ZrRh3In2 in Cmmm; ML-r2SCAN meta-GGA; Debye temperature (ΘD): 316 K
La2AgIn3Ge4 in P-4m2; ML-r2SCAN meta-GGA; imaginary part of the interband dielectric function at 0.5 eV: 61
SrMg6Sb6S in R3; ML-r2SCAN+rVV10; predicted volume deformation potential of the band gap aV: -0.29 eV
Ca2Rh2AsP in Pmc2_1; ML-r2SCAN meta-GGA; spectral extent of optical hyperbolicity: 0.001 eV
Si3B8P3 in P2/m, at 300 K; ML-r2SCAN+rVV10; percent of lattice heat conduction due to interband phonon tunneling: 0.3
Pd14AuSn in P4/mmm; ML-r2SCAN meta-GGA; electrical resistivity times electron MFP: 9.7 ×10⁻¹⁶ Ω m²
Zr3Pd4Ti2 in C2/m; ML-r2SCAN meta-GGA; spectral extent of optical hyperbolicity: 0.000 eV
VFe7Se8F56 in P-1; ML-r2SCAN+U; Poisson's ratio: 0.201
Na3NiH5 in P4/mbm; ML-r2SCAN shifted to the HSE06 gap; n⊥c (λ = 589 nm): 1.93
Y3Au3Sb4 in I-43d; ML-r2SCAN meta-GGA; Poisson's ratio: 0.289
NpNiZn2 in P4nc; ML-r2SCAN meta-GGA; magnitude of the spin polarisation of the Fermi-level density of states: 0.5 %
In3AsO7 in C2221; ML-r2SCAN meta-GGA; αe: 16.2 Å³ per formula unit
C3Pd2Zn2 in R-3m; ML-r2SCAN meta-GGA; density ρ: 7.43 g/cm^3
AcRuTaO6 in Cm; ML-r2SCAN meta-GGA; TMF: 91 K
B2MnMoN4 in Pmma; ML-r2SCAN meta-GGA; largest atom-resolved magnetic moment: 3.73 Bohr magnetons
Co3TiC(10-11) in R-3m; ML-r2SCAN meta-GGA; tensile surface stress τ averaged over in-plane directions: 1.72 N/m
Al4Si15Ni9Pt9Rh12 in P-3m1, neutral vacancy on the Pt sublattice (V_{Pt}); ML-r2SCAN meta-GGA; total magnetic moment change ΔM upon vacancy formation: 0.002 Bohr magnetons
LiNiTiO4 in C2/c; ML-r2SCAN+U; Poisson's ratio: 0.284
Ta5Nb7 in Cmmm; ML-r2SCAN meta-GGA; (ρλ)_max (worst transport axis): 6.2 ×10⁻¹⁶ Ω m²
MgTi4(AsO4)6 in P-1; ML-r2SCAN meta-GGA; Young modulus: 118 GPa
BeCd4Si5As3P7 in R-3, Ge substitutional on As (Ge_{As}); ML-r2SCAN, against HSE06's band edges; deepest defect transition level, from the nearer of the VBM and CBM: 0.63 eV
Ga5As3Se3 in Pmm2; ML-r2SCAN+rVV10 and r2SCAN; piezoelectric stress coefficient e33 maximized over crystal orientation: 0.21 C/m2
SbCdTe in P21/c; ML-r2SCAN shifted to the HSE06 gap; direct absorption edge (α = 1 μm⁻¹): 1.16 eV
tetragonal AgInSe2(110)/orthorhombic LaBO3(100) stack; ML-r2SCAN+rVV10 with HSE06 band edges; conduction band offset Ec(AgInSe2) − Ec(LaBO3): -3.38 eV
Ta3Mn3V5W2S21O11(001) in C2/c; ML-r2SCAN+U; energy of filled surface states above the top of the valence band: 0.176 eV
Li5(AsO4)Se in P4/nmm; ML-r2SCAN meta-GGA; Debye temperature (ΘD): 499 K
rhombohedral SrSn2As2(0001) grown on B35 CoSn(0001); ML-r2SCAN+rVV10; Φ(SrSn2As2) − Φ(CoSn): -0.98 eV
NaMgLuO3 in C2/c; ML-r2SCAN meta-GGA; centroid of the phonon DOS: 319 cm⁻¹
Cs2CaH2Cl2 in I4/mmm; ML-r2SCAN+rVV10 shifted to the HSE06 gap; direct absorption edge (α = 10 μm⁻¹): 5.33 eV
BaTi2Nb10GaAg8Sn2 in P-3m1; ML-r2SCAN meta-GGA; Debye temperature (ΘD): 250 K
HfTaV4 in F-43m; ML-r2SCAN meta-GGA; atomization energy per atom with SOC: 5.42 eV/atom
BaPtCuZn in R3m; ML-r2SCAN meta-GGA; elastic constant C13: 34 GPa